Machine-learning estimates, not calculations

formula & symmetry & system & method & result \\
\hline
3C-SiC & - & vacancy-assisted W on C sites (with V_C) in the +1 charge state & surrogate r2SCAN & migration energy 5.57 eV \\
ZrO2 & P42/nmc & migration of interstitial He, tetragonal, charge 0 & estimated HSE06 & migration barrier 1.25 eV \\